formula; symmetry; method; result
orthorhombic C3 Os1 Re4 W1; Cmc2_1, No. 36; ML-PBEsol; magnetic moment 0.000 μ_B/atom
monoclinic O4 Si1 Sn2; P2_1/c, No. 14; ML-r²SCAN+rVV10 and r²SCAN; highest LO frequency of the IR-active modes 1018 cm^-1
LuGa3Si2BiSe10; P-1; ML-r²SCAN+rVV10; cohesive energy per atom 3.85 eV/atom
CaYTi3Si4B12; R3m; ML-r²SCAN; elastic anisotropy index Aᵁ 0.201